Estimates, from a fitted model

Among its properties, Ba$_3$DyCl$_9$ has an ML-estimated indentation hardness of 0.52 gigapascals.

Among its properties, Eu$_2$Ti$_2$Nb$_3$V$_2$Pd$_5$ has an ML-estimated indentation hardness of 3.8 gigapascals.